Estimated by a model fitted to DFT

The Ge_Si–H_i pair in 4H-SiC was studied in surrogate HSE06, where its binding energy (positive if they attract) (Fermi level at the valence band's top) equals 0.14 eV.

Interstitial F next to interstitial F in β-Ga2O3 in C2/m was studied in estimated HSE06, where its binding energy (positive if they attract) (F_i(0) + F_i(0) → F_i–F_i(0)) equals 0.86 eV.

Sn on Zr's site next to a vacancy of Zr in monoclinic ZrO2 in P21/c was studied in ML-HSE06, where its binding energy (positive if they attract) (between neutral defects) equals 0.18 eV.

Within surrogate HSE06, the F_i–Li_i pair in Si is found to have a binding energy (positive if they attract) (Fermi level at the valence band's top) of -0.14 eV.

The Si_Ga–Co_i pair in GaAs was studied in ML-HSE06, where its binding energy (positive if they attract) (Si_Ga(+1) + Co_i(+1) → Si_Ga–Co_i(+2)) equals -0.37 eV.

The F_i–Ni_i pair in c-In2O3 was studied in ML-HSE06, where its binding energy (positive if they attract) (F_i(-1) + Ni_i(+1) → F_i–Ni_i(0)) equals 0.62 eV.

The In_Hf–Y_Hf pair in monoclinic HfO2 in P2_1/c was studied in surrogate HSE06, where its binding energy (positive if they attract) (between neutral defects) equals 1.06 eV.

Within ML-predicted HSE06, the F_Te–W_Cd pair in CdTe is found to have a binding energy (positive if they attract) (F_Te(-1) + W_Cd(0) → F_Te–W_Cd(-1)) of 0.62 eV.

Within estimated HSE06, the Hf_Mo–H_i pair in 2H-MoS2 is found to have a binding energy (positive if they attract) (between neutral defects) of 1.56 eV.

Within ML-estimated HSE06, the Br_N–Ga_Al pair in AlN is found to have a binding energy (positive if they attract) (Fermi level at the conduction band's bottom) of 0.5 eV.

The Li_Sn–N_O pair in α-SnO was studied in estimated HSE06, where its binding energy (positive if they attract) (Li_Sn(-1) + N_O(-1) + 2 h⁺ → Li_Sn–N_O(0)) equals 0.41 eV.

The La_Ca–Mo_Ca pair in cubic CaF2 was studied in ML-estimated HSE06, where its binding energy (positive if they attract) (La_Ca(0) + Mo_Ca(-1) → La_Ca–Mo_Ca(-1)) equals 1.09 eV.

The Ti_In–Y_Ga pair in InGaZnO4 in P2/m (compositionally ordered alloy) was studied in ML-estimated HSE06, where its binding energy (positive if they attract) (Ti_In(+1) + Y_Ga(0) → Ti_In–Y_Ga(+1)) equals 0.16 eV.

The Li_Zn–Li_Zn pair in ZnSe was studied in ML-estimated HSE06, where its binding energy (positive if they attract) (Li_Zn(-1) + Li_Zn(-1) + h⁺ → Li_Zn–Li_Zn(-1)) equals -0.1 eV.

A vacancy of P next to interstitial C in zinc-blende InP in F-43m was studied in ML-estimated HSE06, where its binding energy (positive if they attract) (v_P(+1) + C_i(+2) → v_P–C_i(+3)) equals 1.07 eV.

Mg on Al's site next to S on O's site in θ-Al2O3 in C2/m was studied in ML-predicted HSE06, where its binding energy (positive if they attract) (Mg_Al(0) + S_O(+2) → Mg_Al–S_O(+2)) equals 1.89 eV.

Be on C's site next to interstitial vanadium (V, which isn't a vacancy) in C in Fd-3m was studied in ML-estimated HSE06, where its binding energy (positive if they attract) (Fermi level at mid-gap) equals 4.39 eV.

O on N's site next to interstitial Ga in wurtzite GaN in P63mc was studied in surrogate HSE06, where its binding energy (positive if they attract) (O_N(+1) + Ga_i(+1) + e⁻ → O_N–Ga_i(+1)) equals 0.4 eV.

The F_O–S_O pair in alpha-quartz SiO2 in P3_221 was studied in ML-predicted HSE06, where its binding energy (positive if they attract) (Fermi level at the valence band's top) equals -0.52 eV.

Within surrogate HSE06, the Al_Ga–B_Ga pair in CuAu-I ordered InGaAs2 in P-4m2 (compositionally ordered alloy) is found to have a binding energy (positive if they attract) (Al_Ga(0) + B_Ga(0) → Al_Ga–B_Ga(0)) of -0.01 eV.

Within ML-predicted HSE06, the Ca_La–Ga_La pair in rhombohedral LaAlO3 in R-3c is found to have a binding energy (positive if they attract) (between neutral defects) of 0.27 eV.

Within estimated HSE06, the Ag_W–W_i pair in tungstenite (WS2) in P6_3/mmc is found to have a binding energy (positive if they attract) (Fermi level at mid-gap) of 2.86 eV.

Within surrogate HSE06, Au on Ge's site next to Ga on Ge's site in zinc-blende SiGe in F-43m (an ordered alloy) is found to have a binding energy (positive if they attract) (between neutral defects) of 0.42 eV.

Within ML-predicted HSE06, the Ga_Si–Mn_Si pair in hafnon (HfSiO4) is found to have a binding energy (positive if they attract) (Ga_Si(-1) + Mn_Si(-2) → Ga_Si–Mn_Si(-3)) of -0.68 eV.

Within estimated HSE06, the Ge_Si–Y_Si pair in β-Si3N4 is found to have a binding energy (positive if they attract) (Ge_Si(-2) + Y_Si(-1) → Ge_Si–Y_Si(-3)) of -0.58 eV.

The Na_Y–Cl_i pair in cubic Y2O3 was studied in surrogate HSE06, where its binding energy (positive if they attract) (between neutral defects) equals 2.65 eV.

Within ML-estimated HSE06, the La_Hf–Sc_Hf pair in HfZrO4 in Pc (compositionally ordered alloy) is found to have a binding energy (positive if they attract) (between neutral defects) of 1.01 eV.

Mg on Ge's site next to Sb on Ge's site in rutile GeO2 in P42/mnm was studied in estimated HSE06, where its binding energy (positive if they attract) (Mg_Ge(-2) + Sb_Ge(+1) → Mg_Ge–Sb_Ge(-1)) equals 0.93 eV.

Within ML-predicted HSE06, the Sb_Ge–Na_i pair in Ge is found to have a binding energy (positive if they attract) (Sb_Ge(+1) + Na_i(+1) + 2 e⁻ → Sb_Ge–Na_i(0)) of -0.03 eV.

The Ga_W–Cl_i pair in 2H-WSe2 in P6_3/mmc was studied in ML-predicted HSE06, where its binding energy (positive if they attract) (Ga_W(-1) + Cl_i(+1) → Ga_W–Cl_i(0)) equals 1.03 eV.

Within surrogate HSE06, the Mg_Zn–Mo_Zn pair in ZnO is found to have a binding energy (positive if they attract) (Fermi level at mid-gap) of -0.01 eV.

The V_O–Cr_i pair in wurtzite BeO was studied in ML-predicted HSE06, where its binding energy (positive if they attract) (between neutral defects) equals 2.52 eV.